Surrogate-model predictions for materials that may not exist (not calculations):

GaAs$_{0.5}$Sb$_{0.5}$/In$_{0.25}$Ga$_{0.75}$As$_{0.4375}$Sb$_{0.5625}$ heterojunction grown on InP(001) by ML-HSE06 with spin–orbit coupling (remark: this method failed a lab check) → hole barrier from the first layer into the second -0.17 eV
In$_{0.3125}$Al$_{0.3125}$Ga$_{0.375}$As/In$_{0.125}$Al$_{0.875}$As$_{0.375}$P$_{0.625}$ heterojunction grown on AlAs(001) by ML-HSE06 with spin–orbit coupling (remark: this method failed a lab check) → hole barrier from the first layer into the second 0.65 eV
In0.5625Al0.4375P/GaP on InP(001) by ML-HSE06 with spin–orbit coupling (remark: this method failed a lab check) → hole barrier from the first layer into the second -0.49 eV
GaN/In$_{0.0625}$Al$_{0.625}$Ga$_{0.3125}$N heterojunction grown on Cd$_{0.0625}$Zn$_{0.9375}$O(0001) by ML-HSE06 with spin–orbit coupling (remark: this method failed a lab check) → hole barrier from the first layer into the second 0.30 eV
ZnTe/GaP0.1875Sb0.8125 on MgSe0.375Te0.625(001) by ML-HSE06 with spin–orbit coupling (remark: this method failed a lab check) → hole barrier from the first layer into the second -0.69 eV
InP/In$_{0.4375}$Ga$_{0.5625}$As heterojunction grown on InAs$_{0.0625}$P$_{0.9375}$(001) by ML-HSE06 with spin–orbit coupling (remark: this method failed a lab check) → hole barrier from the first layer into the second -0.46 eV
In$_{0.125}$Al$_{0.75}$Ga$_{0.125}$As/Al$_{0.875}$Ga$_{0.125}$As$_{0.5}$P$_{0.5}$ heterojunction grown on AlAs$_{0.625}$Sb$_{0.375}$(001) by ML-HSE06 with spin–orbit coupling (remark: this method failed a lab check) → hole barrier from the first layer into the second 0.13 eV
Hg$_{0.375}$Mg$_{0.625}$Se/In$_{0.375}$Ga$_{0.625}$As$_{0.3125}$Sb$_{0.6875}$ heterojunction grown on InAs(110) by ML-HSE06 with spin–orbit coupling (remark: this method failed a lab check) → hole barrier from the first layer into the second -1.49 eV
In$_{0.1875}$Ga$_{0.8125}$As$_{0.6875}$Sb$_{0.3125}$/In$_{0.3125}$Al$_{0.6875}$As heterojunction grown on InP(001) by ML-HSE06 with spin–orbit coupling (remark: this method failed a lab check) → hole barrier from the first layer into the second 0.62 eV
GaAs$_{0.125}$P$_{0.875}$/AlAs$_{0.75}$Sb$_{0.25}$ heterojunction grown on In$_{0.25}$Al$_{0.75}$As(001) by ML-HSE06 with spin–orbit coupling (remark: this method failed a lab check) → hole barrier from the first layer into the second 0.08 eV
GaAs$_{0.9375}$Sb$_{0.0625}$/GaAs$_{0.3125}$P$_{0.6875}$ heterojunction grown on GaP(001) by ML-HSE06 with spin–orbit coupling (remark: this method failed a lab check) → hole barrier from the first layer into the second 0.59 eV
Hg0.6875Mg0.3125S/CdS0.8125Te0.1875 on InP(110) by ML-HSE06 with spin–orbit coupling (remark: this method failed a lab check) → hole barrier from the first layer into the second -0.29 eV
Si$_{0.46875}$Ge$_{0.53125}$/Si$_{0.3125}$Ge$_{0.6875}$ heterojunction grown on Ge(001) by ML-HSE06 with spin–orbit coupling (remark: this method failed a lab check) → hole barrier from the first layer into the second -0.08 eV
Ge$_{0.9375}$Sn$_{0.0625}$/Al$_{0.75}$Ga$_{0.25}$P heterojunction grown on AlAs(001) by ML-HSE06 with spin–orbit coupling (remark: this method failed a lab check) → hole barrier from the first layer into the second 1.46 eV
In0.6875Al0.3125P/Al0.125Ga0.875As on GaP(001) by ML-HSE06 with spin–orbit coupling (remark: this method failed a lab check) → hole barrier from the first layer into the second -0.50 eV
Al$_{0.125}$Ga$_{0.875}$As$_{0.5}$P$_{0.5}$/In$_{0.25}$Ga$_{0.75}$P heterojunction grown on GaAs(001) by ML-HSE06 with spin–orbit coupling (remark: this method failed a lab check) → hole barrier from the first layer into the second 0.16 eV
GaP0.6875Sb0.3125/GaAs0.25Sb0.75 on InP(001) by ML-HSE06 with spin–orbit coupling (remark: this method failed a lab check) → hole barrier from the first layer into the second -0.32 eV
In$_{0.4375}$Al$_{0.5625}$P$_{0.1875}$Sb$_{0.8125}$/Al$_{0.0625}$Ga$_{0.9375}$Sb heterojunction grown on GaSb(110) by ML-HSE06 with spin–orbit coupling (remark: this method failed a lab check) → hole barrier from the first layer into the second -0.26 eV
In$_{0.375}$Al$_{0.0625}$Ga$_{0.5625}$P/AlAs$_{0.6875}$Sb$_{0.3125}$ heterojunction grown on GaAs(001) by ML-HSE06 with spin–orbit coupling (remark: this method failed a lab check) → hole barrier from the first layer into the second -0.55 eV
Al$_{0.4375}$Ga$_{0.5625}$As$_{0.625}$P$_{0.375}$/Ge heterojunction grown on In$_{0.875}$Al$_{0.125}$P(110) by ML-HSE06 with spin–orbit coupling (remark: this method failed a lab check) → hole barrier from the first layer into the second -0.89 eV
In$_{0.1875}$Al$_{0.1875}$Ga$_{0.625}$As$_{0.3125}$Sb$_{0.6875}$/In$_{0.9375}$Al$_{0.0625}$As heterojunction grown on GaSb(001) by ML-HSE06 with spin–orbit coupling (remark: this method failed a lab check) → hole barrier from the first layer into the second 0.42 eV
Zn$_{0.625}$Cd$_{0.375}$Te/Zn$_{0.75}$Cd$_{0.25}$Te heterojunction grown on InP(001) by ML-HSE06 with spin–orbit coupling (remark: this method failed a lab check) → hole barrier from the first layer into the second 0.04 eV
In0.3125Al0.5625Ga0.125Sb/InAs on Al0.8125Ga0.1875Sb(001) by ML-HSE06 with spin–orbit coupling (remark: this method failed a lab check) → hole barrier from the first layer into the second 0.40 eV
Si$_{0.96875}$Sn$_{0.03125}$/AlAs$_{0.3125}$P$_{0.5}$Sb$_{0.1875}$ heterojunction grown on Si$_{0.75}$Ge$_{0.25}$(001) by ML-HSE06 with spin–orbit coupling (remark: this method failed a lab check) → hole barrier from the first layer into the second 0.00 eV
In$_{0.5625}$Ga$_{0.4375}$As/AlAs$_{0.75}$P$_{0.25}$ heterojunction grown on InP(001) by ML-HSE06 with spin–orbit coupling (remark: this method failed a lab check) → hole barrier from the first layer into the second 0.45 eV
Al0.75Ga0.25As/InAs on InP(001) by ML-HSE06 with spin–orbit coupling (remark: this method failed a lab check) → hole barrier from the first layer into the second -0.38 eV
Cd$_{0.1875}$Mg$_{0.8125}$S$_{0.5}$Te$_{0.5}$/GaAs$_{0.3125}$Sb$_{0.6875}$ heterojunction grown on GaP$_{0.125}$Sb$_{0.875}$(110) by ML-HSE06 with spin–orbit coupling (remark: this method failed a lab check) → hole barrier from the first layer into the second -1.55 eV
Si$_{0.125}$Ge$_{0.875}$/In$_{0.625}$Ga$_{0.375}$P heterojunction grown on GaAs(001) by ML-HSE06 with spin–orbit coupling (remark: this method failed a lab check) → hole barrier from the first layer into the second 0.85 eV
Ge$_{0.96875}$Sn$_{0.03125}$/Ge heterojunction grown on Si$_{0.5}$Ge$_{0.5}$(001) by ML-HSE06 with spin–orbit coupling (remark: this method failed a lab check) → hole barrier from the first layer into the second 0.07 eV
In0.1875Ga0.8125As/GaAs on InAs(001) by ML-HSE06 with spin–orbit coupling (remark: this method failed a lab check) → hole barrier from the first layer into the second -0.05 eV
GaAs$_{0.1875}$Sb$_{0.8125}$/AlAs heterojunction grown on Al$_{0.4375}$Ga$_{0.5625}$As$_{0.5625}$Sb$_{0.4375}$(110) by ML-HSE06 with spin–orbit coupling (remark: this method failed a lab check) → hole barrier from the first layer into the second 1.26 eV
In0.125Ga0.875As/ZnS0.25Te0.75 on In0.625Ga0.375P(110) by ML-HSE06 with spin–orbit coupling (remark: this method failed a lab check) → hole barrier from the first layer into the second 0.08 eV